Machine-learning estimates, not calculations

Q: What does surrogate r2SCAN+rVV10 give for hexagonal La(0001)/hexagonal Na3P(10-10) (remark: this method failed a lab check: work of separation)?
A: The work of separation is 0.9 J/m².

Task: estimate the surrogate r2SCAN+rVV10 result for tetragonal ZnSnP2(110)/monoclinic Ga2Se3(010).
Answer: work of separation 1.4 J/m²

Task: estimate the surrogate r2SCAN+rVV10 result for the RuAl(110)–Si-ended Mo3Si(110) interface (remark: this method has passed no lab check, and failed one on pairs that react).
Answer: work of separation 4.2 J/m²

Q: What does surrogate r2SCAN+rVV10 give for P42/mnm MoO2(101) on P63/mmc Tm(10-10)?
A: The work of separation is 4.5 J/m².

Task: estimate the surrogate r2SCAN+rVV10 result for hexagonal WC(10-10)/β-Ta2N(0001).
Answer: work of separation 6.4 J/m²

Task: estimate the surrogate r2SCAN+rVV10 result for β-Mo2N(001)/tetragonal LaCuOSe(100) (remark: this method failed a lab check: work of separation).
Answer: work of separation 1.5 J/m²

Task: estimate the surrogate r2SCAN+rVV10 result for tetragonal ZrO2(001)/cubic BeS(110).
Answer: work of separation 0.8 J/m²

Task: estimate the surrogate r2SCAN+rVV10 result for cubic CdTe(110)/rhombohedral NaTmS2(0001).
Answer: work of separation 0.3 J/m²

Task: estimate the surrogate r2SCAN+rVV10 result for tetragonal BaSe3(001)/cubic BaS(100).
Answer: work of separation 0.4 J/m²

Task: estimate the surrogate r2SCAN+rVV10 result for P4/mmm MnAl(001) on P-43m Cu3NbSe4(100) (remark: this method failed a lab check: work of separation).
Answer: work of separation 1.5 J/m²

Q: What does surrogate r2SCAN+rVV10 give for hexagonal Be(0001)/cubic Yb(100)?
A: The work of separation is 2.4 J/m².

Q: What does surrogate r2SCAN+rVV10 give for hexagonal Li3As(10-10)/orthorhombic Sn2S3(001)?
A: The work of separation is 0.6 J/m².